Surrogate-model predictions

surrogate HSE06 gives the complex formed by an arsenic atom occupying an oxygen lattice site and a lanthanum atom occupying a hafnium lattice site in ordered Hf0.5Zr0.5O2 in Pc (ordered alloy) (remark: shallow levels aren't counted) a (4+/2+) transition level above the valence band of 1.92 eV.
surrogate HSE06 predicts that the complex formed by an oxygen atom occupying a carbon lattice site and lithium at an interstitial site in 4H-SiC in P63mc (remark: shallow levels aren't counted) has a (+/0) donor level above the valence band of 3.07 eV.